# Output of a DFT surrogate for materials that may not exist (not simulated directly)

Task: estimate the ML-DFT (r2SCAN) result for phosphorus in titanium at 850 K.
Answer: free energy of segregation to grain boundaries -0.66 eV

Q: What does ML-DFT (r2SCAN) give for zirconium in iridium at 550 K?
A: The free energy of segregation to grain boundaries is -0.78 eV.

Task: estimate the ML-DFT (r2SCAN) result for rhenium in platinum at 550 K.
Answer: free energy of segregation to grain boundaries -0.01 eV

Task: estimate the ML-DFT (r2SCAN) result for gold in platinum at 650 K.
Answer: free energy of segregation to grain boundaries -0.16 eV

Task: estimate the ML-DFT (r2SCAN) result for mercury in molybdenum at 600 K.
Answer: free energy of segregation to grain boundaries -1.28 eV

Task: estimate the ML-DFT (r2SCAN) result for technetium in copper at 900 K.
Answer: free energy of segregation to grain boundaries -0.29 eV

Task: estimate the ML-DFT (r2SCAN) result for thallium in silver at 850 K.
Answer: free energy of segregation to grain boundaries -0.23 eV

Task: estimate the ML-DFT (r2SCAN) result for carbon in cobalt at 500 K.
Answer: free energy of segregation to grain boundaries -0.68 eV

Task: estimate the ML-DFT (r2SCAN) result for barium in rhodium at 800 K.
Answer: free energy of segregation to grain boundaries -2.14 eV

Q: What does ML-DFT (r2SCAN) give for yttrium in aluminum at 800 K?
A: The free energy of segregation to grain boundaries is -0.91 eV.

Q: What does ML-DFT (r2SCAN) give for Sn in hcp Co at 900 K?
A: The free energy of segregation to grain boundaries is -0.55 eV.

Q: What does ML-DFT (r2SCAN) give for titanium in rhodium at 600 K?
A: The free energy of segregation to grain boundaries is -0.16 eV.

Q: What does ML-DFT (r2SCAN) give for rhenium in copper at 500 K?
A: The free energy of segregation to grain boundaries is -0.26 eV.

Q: What does ML-DFT (r2SCAN) give for hydrogen in aluminum at 450 K?
A: The free energy of segregation to grain boundaries is -0.21 eV.

Task: estimate the ML-DFT (r2SCAN) result for zinc in silver at 850 K.
Answer: free energy of segregation to grain boundaries -0.14 eV

Task: estimate the ML-DFT (r2SCAN) result for N in Cu at 400 K.
Answer: free energy of segregation to grain boundaries -0.68 eV

Q: What does ML-DFT (r2SCAN) give for nickel in rhodium at 550 K?
A: The free energy of segregation to grain boundaries is -0.20 eV.

Q: What does ML-DFT (r2SCAN) give for rhodium in ruthenium at 800 K?
A: The free energy of segregation to grain boundaries is -0.18 eV.

Q: What does ML-DFT (r2SCAN) give for platinum in cobalt at 550 K?
A: The free energy of segregation to grain boundaries is -0.31 eV.

Q: What does ML-DFT (r2SCAN) give for K in Co at 850 K?
A: The free energy of segregation to grain boundaries is -1.85 eV.

Q: What does ML-DFT (r2SCAN) give for tin in cobalt at 750 K?
A: The free energy of segregation to grain boundaries is -0.64 eV.

Task: estimate the ML-DFT (r2SCAN) result for yttrium in cobalt at 600 K.
Answer: free energy of segregation to grain boundaries -1.51 eV

Q: What does ML-DFT (r2SCAN) give for indium in copper at 900 K?
A: The free energy of segregation to grain boundaries is -0.54 eV.

Q: What does ML-DFT (r2SCAN) give for strontium in palladium at 500 K?
A: The free energy of segregation to grain boundaries is -1.11 eV.